Calculated results with some random noise added

approximate HSE06 run on theta-Al2O3, defect pair of gallium incorporated on the aluminum sublattice and nitrogen incorporated on the oxygen sublattice finished: E(1+/0) - E_VBM = 1.23 eV
approximate HSE06 run on monoclinic Ga2O3, defect pair of hafnium incorporated on the gallium sublattice and lithium incorporated on the gallium sublattice finished: E(2+/1+) - E_VBM = 0.09 eV
approximate HSE06 run on Si2N2O in Cmc21, B on Si's site next to interstitial H finished: E(1+/0) - E_VBM = -0.19 eV
approximate HSE06 run on cubic C in Fd-3m, no. 227, defect pair of oxygen at a substitutional site and sulfur at a substitutional site (remark: O_C–S_C(0) has rearranged away from the named sites) finished: E(1+/0) - E_VBM = 2.23 eV
approximate HSE06 run on HfO2 in Pca21, C on O's site next to interstitial H finished: E(1-/3-) - E_VBM = 5.09 eV
approximate HSE06 run on antiferrodistortive TiSrO3, defect pair of magnesium incorporated on the titanium sublattice and scandium incorporated on the titanium sublattice (remark: sensitive to the host's soft mode; the perfect host can distort, which the reference lacks; Mg_Ti–Sc_Ti(-1) has rearranged away from the named sites; the host may rearrange around Mg_Ti–Sc_Ti(-1)) finished: E(1-/3-) - E_VBM = 0.71 eV
approximate HSE06 run on CuAu-type In0.5Ga0.5As, defect pair of carbon incorporated on the arsenic sublattice and carbon incorporated on the arsenic sublattice, ordered mixed crystal finished: E(2+/2-) - E_VBM = 0.38 eV
approximate HSE06 run on hafnon (HfSiO4), hafnium–oxygen divacancy (remark: the host may rearrange around v_Hf–v_O(+3); v_Hf–v_O(+3) may not be converged; the host may rearrange around v_Hf–v_O(+2)) finished: E(3+/2+) - E_VBM = 0.54 eV
approximate HSE06 run on fluorite CaF2, defect pair of yttrium incorporated on the calcium sublattice and a native fluorine interstitial (remark: the host may rearrange around Y_Ca–F_i(-1)) finished: E(0/1-) - E_VBM = 8.89 eV
approximate HSE06 run on 2H-WS2 in P63/mmc, vacancy of S next to a vacancy of S finished: E(0/1-) - E_VBM = 0.81 eV
approximate HSE06 run on 3C-SiC in F-43m, no. 216, defect pair of oxygen incorporated on the carbon sublattice and a carbon monovacancy finished: E(3+/2+) - E_VBM = 0.49 eV
approximate HSE06 run on rhombohedral AlLaO3 in R-3c, no. 167, defect pair of hafnium incorporated on the aluminum sublattice and strontium incorporated on the lanthanum sublattice finished: E(2+/1+) - E_VBM = 0.1 eV
approximate HSE06 run on HfZrO4 in Pc, F on O's site next to Si on Hf's site, an ordered alloy finished: E(1+/1-) - E_VBM = 5.42 eV
approximate HSE06 run on wurtzite GaN in P63mc, no. 186, defect pair of phosphorus incorporated on the nitrogen sublattice and a native nitrogen interstitial (remark: P_N–N_i(+5) has rearranged away from the named sites; P_N–N_i(+5) may not be converged; P_N–N_i(+3) has rearranged away from the named sites; the host may rearrange around P_N–N_i(+5)) finished: E(5+/3+) - E_VBM = 0.22 eV
approximate HSE06 run on cubic MgO in Fm-3m, no. 225, defect pair of boron incorporated on the magnesium sublattice and titanium incorporated on the magnesium sublattice (remark: B_Mg–Ti_Mg(-2) has rearranged away from the named sites; the host may rearrange around B_Mg–Ti_Mg(-2); some electrons of B_Mg–Ti_Mg(-2) may be the host's own; B_Mg–Ti_Mg(-3) can rearrange into a lower defect; B_Mg–Ti_Mg(-3) has rearranged away from the named sites; the host may rearrange around B_Mg–Ti_Mg(-3); some electrons of B_Mg–Ti_Mg(-3) may be the host's own; B_Mg–Ti_Mg can rearrange into a lower defect) finished: E(2-/3-) - E_VBM = 5.53 eV
approximate HSE06 run on baddeleyite (ZrO2), defect pair of niobium incorporated on the zirconium sublattice and a fluorine interstitial defect (remark: Nb_Zr–F_i can rearrange into a lower defect) finished: E(0/1-) - E_VBM = 3.81 eV